Estimates from a network trained on simulations

Sr$_2$HfO$_4$ (001) surface (P4$_2$/ncm, tetragonal) by an ML model of the study of adsorption in HSE06 (starting from r²SCAN's structures) => adsorption energy of F by HSE06 0.8 eV
BaAl2ZrO6 (C2/c), (010) surface by ML-RPBE => adsorption energy of C by RPBE 4.8 eV
SiGe(110)/PtSn interface by ML-r²SCAN with HSE06 band edges (remark: this method failed a lab check) => electron barrier 0.8 eV
Y$_2$Ag$_3$BiSe$_6$ (C2/m, monoclinic) by ML-r2SCAN meta-GGA => predicted band gap 1.3 eV
amorphous Ga0.6Ba0.4O0.79N0.34 on GaN by ML-r²SCAN with hybrid band edges (remark: a learned potential made the glass; this method failed a lab check) => electron barrier 0.6 eV
ScVPdAl (F$\bar{4}$3m, cubic) by ML-r²SCAN, quasi-harmonic to first order => mean linear thermal expansion at 300 K by r2SCAN 11 10⁻⁶/K
amorphous Ge43Si18S39 by ML-r²SCAN+rVV10 (remark: a learned potential made the glass) => density 3.3 g/cm³
Ti2Zr3Mn4 (C2/m), (010) surface by ML-r2SCAN meta-GGA => adsorption energy of H by r2SCAN -1.1 eV
Ir$_2$Mg$_4$Al (I4/mmm, tetragonal) by ML-r²SCAN, from the Fermi surface => mean plasma frequency 4.9 eV
Ru$_2$Ga$_5$Ge (Pnnm, orthorhombic) by ML-r2SCAN meta-GGA => formation energy -0.3 eV per atom
LiRh$_3$ (213) surface (I4/mmm, tetragonal) by ML-r2SCAN meta-GGA => work function 4.2 eV
crystalline Mo$_3$TaN$_4$ on top of a-SiO$_2$ by ML-r2SCAN meta-GGA (remark: a learned potential made the glass) => unrelaxed work of separation 0.9 J/m²
Ho$_4$Ni$_2$InGe$_4$ (C2/m, monoclinic) by ML-r2SCAN meta-GGA => plasma frequency 2.4 eV
P6/mmm ZrB2(11-20) on R-3m LaCuO2(01-12) by ML-r²SCAN+rVV10 (remark: this method failed a lab check) => work of separation 2.1 J/m²
Ag(001)/Al-terminated LiAlO$_2$(101) (γ-LiAlO2 structure) stack by ML-r²SCAN+rVV10 with HSE06 band edges => electron barrier 3.3 eV
RbSrI3 (Cmcm) by ML-r²SCAN+rVV10 => formation energy -1.9 eV per atom
CoPtP (P4/nmm), Co and Pt on each other's sites, charge: 0 by ML-r2SCAN meta-GGA => energy to exchange two nearby atoms 1.3 eV
Tb$_2$Y$_6$FeMo$_3$Ru$_{12}$ (I4mm, tetragonal) by ML-r²SCAN+rVV10 => plasma frequency 3.2 eV
Sr$_3$Sc$_2$CrO$_9$ (Pnma, orthorhombic) by ML-r²SCAN+U (remark: without LO-TO splitting) => highest zone-center phonon 832 cm⁻¹
HfGa$_{12}$ (301) surface (Im$\bar{3}$, cubic) by ML-r2SCAN meta-GGA => adsorption energy of NH3 by r2SCAN -1.0 eV
a-Si-Sc-Y-O-N (cation ratio Si:Sc:Y = 68:26:6, N/(N+O) = 0.06) by an ML model of a learned potential => density 2.8 g/cm³
BaCa(O$_2$)$_2$ (P4/mmm, tetragonal) by ML-r2SCAN meta-GGA (remark: without LO-TO splitting) => highest zone-center phonon 948 cm⁻¹
In$_4$Si$_3$O$_{12}$ (C2/m, monoclinic), temperature: 300 by ML-r2SCAN meta-GGA => mean lattice thermal conductivity with one isotope of each element at 300 K by the Boltzmann equation in r2SCAN 7 W/(m K)
Na$_3$La$_2$SbO$_6$ (Fddd, orthorhombic) by ML-r2SCAN meta-GGA => electron effective mass 1.1 electron masses